formula; symmetry; case; method; remark; result
TbBi2O4Br; P4/mmm; Fe on Tb's site, in the growth that favours it most; ML-r2SCAN with HSE06 band edges; further charges may be stable; formation energy with the Fermi level at midgap 1.57 eV
ZnO (0001)–ErZn12 interface; -; -; ML-r2SCAN; -; specific interface energy γ_i -0.38 J/m2
Zr2MnGa3 intermetallic; P6_222; (10-11) surface plane; ML-r2SCAN; -; surface energy γ 1.69 J/m2
calcium tin sulfide (CaSn3S4); R3; -; ML-r2SCANh; -; static ε_r 25.9
Ga2AgAsSe2; P4mm; -; ML-r2SCAN; -; κ_L (avg., isotopically pure, 300 K, r2SCAN-BTE) 1.84 W/(m K)
lanthanum niobium vanadium boride (LaNbVB6); Amm2; La–V antisite pair, charge: 0; ML-r2SCAN; -; energy cost of swapping two nearby atoms 5.70 eV
Ca3La2Cu intermetallic; P-3m1; (0001) surface plane; ML-r2SCAN; -; vacuum work function 2.82 eV
Au (111)–monolayer BiOCl interface; -; -; ML-r2SCAN+rVV10 with HSE06 band edges; this method failed a lab check; E_c − E_F at the interface 0.13 eV
TiN(001) on Hf-ended SrHfO3(010) (orthorhombic perovskite structure); -; -; ML-r2SCAN+rVV10 with HSE06 band edges; -; E_c − E_F at the interface 1.50 eV
Nb3VP6O24; P1; -; ML-r2SCAN+U; -; heat of formation -2.69 eV per atom
PdBi2–monolayer PbI2 interface; -; -; ML-r2SCAN+rVV10; -; ideal work of separation (unrelaxed) 0.22 J/m2
amorphous Ta2O5–TiO2–SiO2 (72.4 mol% Ta2O5, 20.7 mol% TiO2, 6.9 mol% SiO2); -; -; ML-r2SCAN with HSE06's shift; "a learned potential made the glass; this method failed a lab check"; estimated Tauc gap 4.53 eV